Estimated by a model fitted to DFT

[surrogate r2SCAN+rVV10] YNi2(100) grown on rubidium hexachloroplatinate (111) (remark: this method failed a lab check: work of separation): work of separation W_sep = 2 J m⁻²
[surrogate r2SCAN+rVV10] sodium(110) in contact with tantalum nitride (11−20) (ε-TaN type) (remark: this method has passed no lab check, and failed one on pairs that react): work of separation W_sep = 1.3 J m⁻²
[surrogate r2SCAN+rVV10] copper(111) grown on cubic boron nitride (100) (remark: this method failed a lab check: work of separation): work of separation W_sep = 2.05 J m⁻²
[surrogate r2SCAN+rVV10] ruthenium(0001) grown on lithium fluoride (100) (remark: this method failed a lab check: work of separation): work of separation W_sep = 0.34 J m⁻²
[surrogate r2SCAN+rVV10] titanium disilicide (001) [Cmcm] grown on fcc cobalt(100): work of separation W_sep = 4.24 J m⁻²
[surrogate r2SCAN+rVV10] LaMg3(110) grown on sodium(110): work of separation W_sep = 0.85 J m⁻²
[surrogate r2SCAN+rVV10] P213 CoSi(110) on I-42d CuGaSe2(110) (remark: this method failed a lab check: work of separation): work of separation W_sep = 1.24 J m⁻²
[surrogate r2SCAN+rVV10] Pnma Sb2Se3(100) on P4/nmm BiOI(001): work of separation W_sep = 0.2 J m⁻²